Predictions of a model fitted to DFT for materials that may not exist.

We ran ML-r²SCAN on Al$_{2}$Ga$_{3}$Ag$_{6}$ (R$\bar{3}$m) and found that its shear modulus μ is 19.6 GPa.